Neural-network predictions for known or invented materials:

Compound	Space group	Method	Electron effective mass [m0]
LiHgSBr	Pbam, #55	ML-r²SCAN	0.4
MnSn2S3	Pnma	ML-r2SCAN+rVV10	0.5
LiNiCr(PO4)2	Pc, #7	ML-r2SCAN+U	11
Na3LiAg4F8	C2/m	ML-r²SCAN	0.6
Rb3PuF8	I4/mmm	ML-r²SCAN	28
Li4MgCl6	Cmcm	ML-r²SCAN	0.7
Sr9Mg3B4N12	Pmmn	ML-r²SCAN	0.4
AlAsO4·H2O	P-1, #2	ML-r²SCAN	0.5
C10H20O2N4Pd	P21/c, #14	ML-r2SCAN+rVV10	10
Sb2TeSeS	R3m, #160	ML-r2SCAN+rVV10	0.18
ordered Na0.5Li0.5VMoO6	P-1, #2	ML-r2SCAN+rVV10	6
Cs4Ga9S9	P-1, #2	ML-r²SCAN	1.2